Estimated by a model fitted to DFT

According to surrogate r2SCAN+rVV10, La(001) on TiO2(101) (rutile structure) (remark: this method failed a lab check: a work of adhesion's change between two substrates) has a work of separation W_sep of 2.2 J m⁻².

According to surrogate r2SCAN+rVV10, NaCl(100) [Fm-3m] covered by CrSb(10-10) [P63/mmc] (remark: this method failed a lab check: work of separation) has a work of separation W_sep of 0.21 J m⁻².